# ML estimates for known or invented materials (not calculations)

Q: What does ML-r2SCAN give for Sr2CuGa [P21/m]?
A: The magnetic moment is 0.00 μB/atom.

Task: estimate the ML-r²SCAN and HSE06 result for MnGa2SeS3 [P1].
Answer: maximum polar-mode LO frequency ωLO 377 cm⁻¹